Machine-learning estimates, not calculations

Compound  Space group  System  Functional  Result
α-SnO  P4/nmm  Al_Sn-C_O complex  ML-predicted HSE06  binding energy of the pair in charge state +3 2.07 eV
silicon  -  Be on Si's site next to N on Si's site  ML-predicted HSE06  complex binding energy, Be_Si(-2) + N_Si(+1) → Be_Si–N_Si(-1) 1.7 eV
α-quartz GeO2  P3121  nearest-neighbor pair of P substituting for Ge and Mg at a Ge site  surrogate HSE06  binding energy (positive if they attract) (Mg_Ge(-1) + P_Ge(+1) → Mg_Ge–P_Ge(0)) 1.45 eV
crystalline InGaZnO4, with Ga and Zn ordered in rows  -  hafnium on the indium site beside substitutional barium on the zinc sublattice  ML-estimated HSE06  Fermi-level-dependent binding energy at the valence band's top -0.16 eV
α-quartz SiO2  P3221  As substituting for O and Re occupying one Si site side by side  ML-estimated HSE06  binding energy (positive if they attract) (between neutral defects) 3.28 eV
c-BN  -  H interstitial beside Re in place of one B atom  estimated HSE06  binding energy (positive if they attract) (Re_B(+1) + H_i(0) → Re_B–H_i(+1)) 2.57 eV
monoclinic ZrO2  P21/c  V_O defect and one F atom in an interstitial position side by side  surrogate HSE06  binding energy in the neutral charge state 3.83 eV
beta-Ga2O3  C2/m  single W atom replacing Ga directly beside Hf substituting for Ga  estimated HSE06  binding energy of the complex formed via Hf_Ga(+1) + W_Ga(+2) → Hf_Ga–W_Ga(+3) -0.67 eV